# Values estimated by a neural network for real and hypothetical materials (not simulated directly)

Crystal  Method  Remark  Schottky barrier to the conduction band [eV]
P6/mmm HfB2(10-11) on Cmm2 V2MoO8(010)  ML-r2SCAN+rVV10 with HSE06 band edges  this method failed a lab check  -0.10
RuAs2(010) with a Na(111) overlayer  ML-r2SCAN+rVV10 with HSE06 band edges  this method failed a lab check  0.08
tetragonal GeO2(100) with a NiMnSb(111) overlayer  ML-r2SCAN+rVV10 with HSE06 band edges  this method failed a lab check  -0.02
Cu2WS4(001) with a MgCu2(100) overlayer  ML-r2SCAN+rVV10 with HSE06 band edges  this method failed a lab check  0.56
Dy2O3(110) with a Ca(111) overlayer  ML-r2SCAN+rVV10 with HSE06 band edges  this method failed a lab check; 4f levels left out  0.80
IrF3(01-12) with an Ag(100) overlayer, lattice match 2  ML-r2SCAN+rVV10 with HSE06 band edges  this method failed a lab check  2.18
P6/mmm SrAg5(10-10) on F-43m SiC(111)B, fit 2  ML-r2SCAN+rVV10 with HSE06 band edges  this method failed a lab check  0.74
PbBr2(100) with a Gd2BiO2(001) overlayer  ML-r2SCAN+rVV10 with HSE06 band edges  this method failed a lab check; 4f levels left out  1.03
GaF3(10-14) with a Dy(0001) overlayer, lattice match 2  ML-r2SCAN+rVV10 with HSE06 band edges  this method failed a lab check; 4f levels left out  0.62
BAs(110) with a hexagonal C(0001) overlayer  ML-r2SCAN+rVV10 with HSE06 band edges  this method failed a lab check  1.05
SrZrN2(10-14) with a Pd3Te2(110) overlayer  ML-r2SCAN+rVV10 with HSE06 band edges  this method failed a lab check  0.34
Fm-3m ThN(100) on F-43m BN(100), fit 2  ML-r2SCAN+rVV10 with HSE06 band edges  this method failed a lab check  2.74
SrS(100) with a V6C5(0001) overlayer  ML-r2SCAN+rVV10 with HSE06 band edges  this method failed a lab check  0.61
Al5C3N(0001) with an In(101) overlayer  ML-r2SCAN+rVV10 with HSE06 band edges  this method failed a lab check  0.64
BaTe(100) with a cubic TaN(100) overlayer  ML-r2SCAN+rVV10 with HSE06 band edges  this method failed a lab check  0.14
Li2PdO2(011) with a LaRh(111) overlayer  ML-r2SCAN+rVV10 with HSE06 band edges  this method failed a lab check  0.78
Cu2CdSiS4(010) with a HoTl(110) overlayer  ML-r2SCAN+rVV10 with HSE06 band edges  this method failed a lab check; 4f levels left out  0.79
GaF3(01-12) with a NiSi(001) overlayer, lattice match 2  ML-r2SCAN+rVV10 with HSE06 band edges  this method failed a lab check  1.45
MgSe2(100) with a TaO2(100) overlayer  ML-r2SCAN+rVV10 with HSE06 band edges  this method failed a lab check  1.36
SnO2(110) with a HoHg(111) overlayer, lattice match 2  ML-r2SCAN+rVV10 with HSE06 band edges  this method failed a lab check; 4f levels left out  -0.66
CuPN2(100) with a LiPd(10-11) overlayer  ML-r2SCAN+rVV10 with HSE06 band edges  this method failed a lab check  2.23
GeAsSe(001) with a Pt3Te4(0001) overlayer  ML-r2SCAN+rVV10 with HSE06 band edges  this method failed a lab check  0.93
monoclinic HfZrO4(001) [ferroelectric hafnia (100)] with an YGe3(010) overlayer  ML-r2SCAN+rVV10 with HSE06 band edges  this method failed a lab check  1.00
CaTiO3(001) with a ZrN(100) overlayer  ML-r2SCAN+rVV10 with HSE06 band edges  this method failed a lab check  0.19